Surrogate-model predictions for real and hypothetical materials

When 53TiO2–39MgO–8SiO2 glass (mol%) is calculated with ML-r2SCAN+rVV10 (remark: a learned potential made the glass), the density is 3.53 g/cm³.